Predictions of a model fitted to DFT for known or invented materials

Calculations on intermetallic ScPd5Sn (space group P-3c1) with ML-DFT (r2SCAN) yield a daylight transmittance of a 10 nm film of 17.2 %.

Calculations on BaSi2Al3 (space group C2/m) with ML-DFT (r2SCAN) yield a daylight transmittance of a 10 nm film of 18.6 %.

Calculations on Ba4LaMg2MnO12 (space group R-3m) with ML-DFT (r2SCAN) yield a daylight transmittance of a 10 nm film of 95 %.

Calculations on Ga3Mo2Ru (space group R-3m) with ML-DFT (r2SCAN) yield a daylight transmittance of a 10 nm film of 19.8 %.